Machine-learning estimates, not calculations

Q: What does ML-estimated DFT (r2SCAN) give for germanium diffusing interstitially in Y₂O₃ in #206 (bixbyite, q = -2)?
A: The migration barrier is 1.32 eV.

Task: estimate the surrogate DFT (r2SCAN) result for gold diffusing interstitially in ZrO₂ in #14 (monoclinic, q = +1).
Answer: migration barrier 2.33 eV

Q: What does ML-predicted hybrid DFT (HSE06) give for a pair made of silicon-site phosphorus and silicon-site tantalum in hafnon (HfSiO₄) (remark: shallow levels aren't counted)?
A: The transition level above valence band (0/-1) is 5.9 eV.

Task: estimate the surrogate hybrid DFT (HSE06) result for a pair made of carbon-site indium and chromium in an interstitial position in 4H-SiC (remark: shallow levels aren't counted).
Answer: transition level above valence band (+2/+1) 0.62 eV

Task: estimate the ML-estimated hybrid DFT (HSE06) result for a pair made of gallium-site zinc and nitrogen in an interstitial position in CuAu-I ordered In₀.₅Ga₀.₅As (ordered arrangement of the alloy atoms).
Answer: binding energy (positive if they attract) (Zn_Ga(-1) + N_i(+1) → Zn_Ga–N_i(0)) 0.61 eV

Task: estimate the ML-estimated hybrid DFT (HSE06) result for a pair made of silicon-site lithium and oxygen-site nitrogen in α-quartz SiO₂ (remark: shallow levels aren't counted).
Answer: transition level above valence band (-2/-3) 5.76 eV

Task: estimate the estimated hybrid DFT (HSE06) result for a pair made of hafnium-site indium and potassium in an interstitial position in ferroelectric orthorhombic HfO₂.
Answer: binding energy (positive if they attract) (In_Hf(-1) + K_i(+1) → In_Hf–K_i(0)) 0.45 eV

Task: estimate the estimated hybrid DFT (HSE06) result for a pair made of silver on a lattice site and tellurium on a lattice site in Si (remark: shallow levels aren't counted).
Answer: transition level above valence band (+1/0) 0.41 eV

Task: estimate the ML-predicted hybrid DFT (HSE06) result for a pair made of tin-site gallium and sodium in an interstitial position in α-SnO.
Answer: binding energy (positive if they attract) (between neutral defects) 0.8 eV

Q: What does ML-predicted hybrid DFT (HSE06) give for a pair made of aluminum-site lithium and oxygen-site nitrogen in α-Al₂O₃?
A: The binding energy (positive if they attract) (between neutral defects) is 2.42 eV.

Task: estimate the surrogate hybrid DFT (HSE06) result for a pair made of a sulfur monovacancy and copper in an interstitial position in tungstenite (WS₂) in #194.
Answer: binding energy (positive if they attract) (v_S(0) + Cu_i(+1) → v_S–Cu_i(+1)) 0.88 eV

Task: estimate the estimated hybrid DFT (HSE06) result for a pair made of nitrogen-site oxygen and nitrogen-site sulfur in beta-Si₃N₄.
Answer: binding energy (positive if they attract) (Fermi level at the conduction band's bottom) -0.32 eV

Task: estimate the ML-hybrid DFT (HSE06) result for a pair made of zinc-site arsenic and zinc-site hafnium in InGaZnO₄ in #10 (ordered arrangement of the alloy atoms) (remark: shallow levels aren't counted).
Answer: transition level above valence band (+5/+3) 1.18 eV

Task: estimate the ML-estimated hybrid DFT (HSE06) result for C on N's site next to La on Ga's site in wurtzite GaN in P63mc (remark: shallow levels aren't counted).
Answer: transition level above valence band (+5/+3) 0.23 eV

Task: estimate the ML-predicted hybrid DFT (HSE06) result for palladium diffusing interstitially in BN in #216 (zinc-blende, q = +1).
Answer: migration barrier 1.17 eV

Q: What does ML-hybrid DFT (HSE06) give for Ga on As's site next to Lu on Ga's site in zinc-blende GaAs in F-43m (remark: shallow levels aren't counted)?
A: The transition level above valence band (0/-1) is 0.59 eV.

Q: What does ML-predicted hybrid DFT (HSE06) give for a pair made of indium-site lanthanum and oxygen-site nitrogen in cubic In₂O₃ (remark: shallow levels aren't counted)?
A: The transition level below conduction band (+2/+1) is 0.95 eV.

Task: estimate the ML-hybrid DFT (HSE06) result for a pair made of oxygen-site carbon and the lanthanum self-interstitial in hexagonal La₂O₃ in #164.
Answer: binding energy (positive if they attract) (C_O(+5) + La_i(+3) → C_O–La_i(+8)) -1.7 eV

Task: estimate the ML-predicted DFT (r2SCAN) result for sulfur diffusing interstitially in ZnTe (q = 0).
Answer: migration barrier 0.58 eV

Q: What does estimated hybrid DFT (HSE06) give for Be on La's site next to Ti on La's site in rhombohedral LaAlO3 in R-3c (remark: shallow levels aren't counted)?
A: The transition level above valence band (+1/0) is 0.59 eV.

Q: What does estimated hybrid DFT (HSE06) give for a pair made of a gallium monovacancy and the oxygen self-interstitial in beta-Ga₂O₃ in #12?
A: The binding energy (positive if they attract) (Fermi level at the conduction band's bottom) is -1.01 eV.

Q: What does ML-hybrid DFT (HSE06) give for a pair made of germanium-site arsenic and germanium-site zirconium in argutite (GeO₂) (remark: shallow levels aren't counted)?
A: The transition level above valence band (+1/-1) is 3.48 eV.

Task: estimate the ML-hybrid DFT (HSE06) result for a pair made of chromium in an interstitial position and sodium in an interstitial position in rutile TiO₂ in #136.
Answer: binding energy (positive if they attract) (between neutral defects) 0.16 eV

Q: What does ML-predicted hybrid DFT (HSE06) give for N on C's site next to interstitial Cr in C in Fd-3m?
A: The binding energy (positive if they attract) (N_C(-1) + Cr_i(0) → N_C–Cr_i(-1)) is 3.47 eV.